{"formula": "β-(AlₓIn₁₋ₓ)₂O₃ (x = 0.75)/β-(AlₓGa₁₋ₓ)₂O₃ (x = 0.25) heterojunction (substrate: β-Al₁.₅In₀.₂₅Ga₀.₂₅O₃(001))", "xc": "an ML model of a dielectric-dependent hybrid with spin–orbit coupling", "remark": "this method failed a lab check", "band offset CBM(second layer) − CBM(first layer) [eV]": -0.36}
{"formula": "BaZr0.25Hf0.75O3/PbZr0.75Sn0.25O3 on Ba0.5Sr0.5HfO3(001)", "xc": "an ML model of a dielectric-dependent hybrid with spin–orbit coupling", "remark": "this method failed a lab check", "band offset CBM(second layer) − CBM(first layer) [eV]": -1.20}
{"formula": "LaGaO₃/LaₓBi₁₋ₓLuO₃ (x = 0.5) heterojunction (substrate: SrTiO₃(001))", "xc": "an ML model of a dielectric-dependent hybrid with spin–orbit coupling", "remark": "this method failed a lab check", "band offset CBM(second layer) − CBM(first layer) [eV]": -0.73}
{"formula": "KNb0.5Sb0.5O3/Sr0.5Pb0.5TiO3 on BaTiO3(001)", "xc": "an ML model of a dielectric-dependent hybrid with spin–orbit coupling", "remark": "this method failed a lab check", "band offset CBM(second layer) − CBM(first layer) [eV]": -0.55}
{"formula": "BaₓCa₁₋ₓHfO₃ (x = 0.5)/BaHfₓTi₁₋ₓO₃ (x = 0.75) heterojunction (substrate: K₀.₅Ag₀.₅TaO₃(001))", "xc": "an ML model of a dielectric-dependent hybrid with spin–orbit coupling", "remark": "this method failed a lab check", "band offset CBM(second layer) − CBM(first layer) [eV]": -1.30}
{"formula": "β-AlInₓGa₁₋ₓO₃ (x = 0.5)/β-AlₓIn₁₋ₓGaO₃ (x = 0.5) heterojunction (substrate: β-Ga₂O₃(−201))", "xc": "an ML model of a dielectric-dependent hybrid with spin–orbit coupling", "remark": "this method failed a lab check", "band offset CBM(second layer) − CBM(first layer) [eV]": -0.20}
{"formula": "KTaO3/PbHfO3 on CaHfO3(001)", "xc": "an ML model of a dielectric-dependent hybrid with spin–orbit coupling", "remark": "this method failed a lab check", "band offset CBM(second layer) − CBM(first layer) [eV]": 0.33}
{"formula": "Sr₀.₅Pb₀.₅Hf₀.₂₅Ge₀.₇₅O₃/YAlₓIn₁₋ₓO₃ (x = 0.75) heterojunction (substrate: Sr₀.₅Pb₀.₅Hf₀.₂₅Ge₀.₇₅O₃(001))", "xc": "an ML model of a dielectric-dependent hybrid with spin–orbit coupling", "remark": "this method failed a lab check", "band offset CBM(second layer) − CBM(first layer) [eV]": 2.49}
{"formula": "β-(AlₓIn₁₋ₓ)₂O₃ (x = 0.75)/β-AlₓIn₁₋ₓGaO₃ (x = 0.5) heterojunction (substrate: β-Al₀.₂₅Ga₁.₇₅O₃(010))", "xc": "an ML model of a dielectric-dependent hybrid with spin–orbit coupling", "remark": "this method failed a lab check", "band offset CBM(second layer) − CBM(first layer) [eV]": -0.93}
{"formula": "LaScO₃/PbSnO₃ heterojunction (substrate: KTaO₃(001))", "xc": "an ML model of a dielectric-dependent hybrid with spin–orbit coupling", "remark": "this method failed a lab check", "band offset CBM(second layer) − CBM(first layer) [eV]": -2.60}
{"formula": "KNbO₃/LaₓBi₁₋ₓInO₃ (x = 0.5) heterojunction (substrate: SrHfO₃(001))", "xc": "an ML model of a dielectric-dependent hybrid with spin–orbit coupling", "remark": "this method failed a lab check", "band offset CBM(second layer) − CBM(first layer) [eV]": 1.68}
{"formula": "SrTiO₃/Ba₀.₅Pb₀.₅Hf₀.₇₅Ti₀.₂₅O₃ heterojunction (substrate: K₀.₅Ag₀.₅NbO₃(001))", "xc": "an ML model of a dielectric-dependent hybrid with spin–orbit coupling", "remark": "this method failed a lab check", "band offset CBM(second layer) − CBM(first layer) [eV]": 0.62}
{"formula": "KNbₓSb₁₋ₓO₃ (x = 0.5)/AgTaO₃ heterojunction (substrate: SrSnO₃(001))", "xc": "an ML model of a dielectric-dependent hybrid with spin–orbit coupling", "remark": "this method failed a lab check", "band offset CBM(second layer) − CBM(first layer) [eV]": -0.19}
{"formula": "β-Al₁.₂₅In₀.₅Ga₀.₂₅O₃/β-(AlₓGa₁₋ₓ)₂O₃ (x = 0.375) heterojunction (substrate: β-Al₀.₂₅Ga₁.₇₅O₃(−201))", "xc": "an ML model of a dielectric-dependent hybrid with spin–orbit coupling", "remark": "this method failed a lab check", "band offset CBM(second layer) − CBM(first layer) [eV]": 0.00}
{"formula": "BaₓPb₁₋ₓHfO₃ (x = 0.5)/PbSnO₃ heterojunction (substrate: SrSnO₃(001))", "xc": "an ML model of a dielectric-dependent hybrid with spin–orbit coupling", "remark": "this method failed a lab check", "band offset CBM(second layer) − CBM(first layer) [eV]": -1.11}
{"formula": "KTaₓSb₁₋ₓO₃ (x = 0.5)/PbHfₓTi₁₋ₓO₃ (x = 0.5) heterojunction (substrate: GdScO₃(001))", "xc": "an ML model of a dielectric-dependent hybrid with spin–orbit coupling", "remark": "this method failed a lab check", "band offset CBM(second layer) − CBM(first layer) [eV]": -0.46}